Neural-network predictions for materials that may not exist.

When UAgPS [P3m1] is calculated with ML-HSE06, on the structure from r2SCAN, the electronic permittivity in HSE06 is 12.1.
We ran ML-HSE06 hybrid DFT on RbMg2F5 [Imma] and found that its electronic permittivity is 1.94.
We ran ML-r2SCAN meta-GGA on Cd6(OH)S5Br [P2_1/m] and found that its electronic permittivity by r2SCAN is 5.04.
We ran ML-r2SCAN meta-GGA on Sr3WO5Cl2 [Cmcm] and found that its electronic permittivity is 3.12.